Estimates for ideal, clean interfaces

According to ML-predicted r²SCAN+rVV10, the CuPd(110)–orthorhombic perovskite-structured LaInO₃(010) interface (remark: this method failed a lab check: a work of adhesion's change between two substrates) has a work of separation of 1.95 J/m².